{"compound": "amorphous Al35.9Ge5.4O47N11.7", "method": "ML-r2SCAN with HSE06's shift", "remark": "a learned potential made the glass; this method failed a lab check", "estimated Tauc gap [eV]": 4.43}
{"compound": "amorphous Nb-Sr-Al-O (cation ratio Nb:Sr:Al = 74:15:11)", "method": "ML-r2SCAN with HSE06's shift", "remark": "a learned potential made the glass; this method failed a lab check", "estimated Tauc gap [eV]": 4.31}
{"compound": "amorphous S-Ag (36 at.% Ag, balance S)", "method": "ML-r2SCAN with HSE06's shift", "remark": "a learned potential made the glass; this method failed a lab check", "estimated Tauc gap [eV]": 1.16}
{"compound": "amorphous Se-Te-Si-Al (28 at.% Te, 15 at.% Si and 8 at.% Al, balance Se)", "method": "ML-r2SCAN with HSE06's shift", "remark": "a learned potential made the glass; this method failed a lab check", "estimated Tauc gap [eV]": 1.11}
{"compound": "amorphous P-Y-K-O (cation ratio P:Y:K = 50:45:5)", "method": "ML-r2SCAN with HSE06's shift", "remark": "a learned potential made the glass; this method failed a lab check", "estimated Tauc gap [eV]": 6.76}
{"compound": "amorphous Hf14.8Si12.8Zr6.9O58.3N7.2", "method": "ML-r2SCAN with HSE06's shift", "remark": "a learned potential made the glass; this method failed a lab check", "estimated Tauc gap [eV]": 4.55}
{"compound": "amorphous Al31.7Hf9O46.8N12.5", "method": "ML-r2SCAN with HSE06's shift", "remark": "a learned potential made the glass; this method failed a lab check", "estimated Tauc gap [eV]": 4.62}
{"compound": "amorphous Te-Bi-Ti-O (cation ratio Te:Bi:Ti = 66:28:6)", "method": "ML-r2SCAN with HSE06's shift", "remark": "a learned potential made the glass; this method failed a lab check", "estimated Tauc gap [eV]": 3.57}
{"compound": "amorphous Ta51Hf26Al23 oxide", "method": "ML-r2SCAN with HSE06's shift", "remark": "a learned potential made the glass; this method failed a lab check", "estimated Tauc gap [eV]": 4.85}
{"compound": "amorphous Hf27.6Y8Si2.7O40.1N21.6", "method": "ML-r2SCAN with HSE06's shift", "remark": "a learned potential made the glass; this method failed a lab check", "estimated Tauc gap [eV]": 3.63}
{"compound": "amorphous Zr59Nb32Ca9 oxide", "method": "ML-r2SCAN with HSE06's shift", "remark": "a learned potential made the glass; this method failed a lab check", "estimated Tauc gap [eV]": 4.46}
{"compound": "amorphous Ta-Si-Ti-Hf-O (cation ratio Ta:Si:Ti:Hf = 33:32:29:6)", "method": "ML-r2SCAN with HSE06's shift", "remark": "a learned potential made the glass; this method failed a lab check", "estimated Tauc gap [eV]": 4.49}
{"compound": "amorphous Te-Sb-Ga-Ge (25 at.% Sb, 21 at.% Ga and 8 at.% Ge, balance Te)", "method": "ML-r2SCAN with HSE06's shift", "remark": "a learned potential made the glass; this method failed a lab check", "estimated Tauc gap [eV]": 0.60}
{"compound": "amorphous As47Si9Se44", "method": "ML-r2SCAN with HSE06's shift", "remark": "a learned potential made the glass; this method failed a lab check", "estimated Tauc gap [eV]": 1.49}
{"compound": "amorphous La-Zn-O (cation ratio La:Zn = 62:38)", "method": "ML-r2SCAN with HSE06's shift", "remark": "a learned potential made the glass; this method failed a lab check", "estimated Tauc gap [eV]": 4.14}
{"compound": "amorphous Te38Zr32Bi23Pb7 oxide", "method": "ML-r2SCAN with HSE06's shift", "remark": "a learned potential made the glass; this method failed a lab check", "estimated Tauc gap [eV]": 3.67}
{"compound": "amorphous Bi-Te-Se-Sb (33 at.% Te, 24 at.% Se and 5 at.% Sb, balance Bi)", "method": "ML-r2SCAN with HSE06's shift", "remark": "a learned potential made the glass; this method failed a lab check", "estimated Tauc gap [eV]": 0.98}
{"compound": "amorphous Ta-W-O (cation ratio Ta:W = 92:8)", "method": "ML-r2SCAN with HSE06's shift", "remark": "a learned potential made the glass; this method failed a lab check", "estimated Tauc gap [eV]": 4.43}
{"compound": "amorphous Te24.4Ca13.3B6.7O22.8N32.8", "method": "ML-r2SCAN with HSE06's shift", "remark": "a learned potential made the glass; this method failed a lab check", "estimated Tauc gap [eV]": 2.58}
{"compound": "amorphous B42Si27Ge16Li15 oxide", "method": "ML-r2SCAN with HSE06's shift", "remark": "a learned potential made the glass; this method failed a lab check", "estimated Tauc gap [eV]": 6.08}
{"compound": "amorphous Sr65Al35 oxynitride with 31% N", "method": "ML-r2SCAN with HSE06's shift", "remark": "a learned potential made the glass; this method failed a lab check", "estimated Tauc gap [eV]": 2.98}
{"compound": "amorphous Si26.9B6.9Al2.5O54.7N8.9", "method": "ML-r2SCAN with HSE06's shift", "remark": "a learned potential made the glass; this method failed a lab check", "estimated Tauc gap [eV]": 6.19}
{"compound": "amorphous B-Ge-Mg-O (cation ratio B:Ge:Mg = 56:27:17)", "method": "ML-r2SCAN with HSE06's shift", "remark": "a learned potential made the glass; this method failed a lab check", "estimated Tauc gap [eV]": 5.56}
{"compound": "amorphous Si25.4P6.4B3.5O49.8N14.9", "method": "ML-r2SCAN with HSE06's shift", "remark": "a learned potential made the glass; this method failed a lab check", "estimated Tauc gap [eV]": 5.76}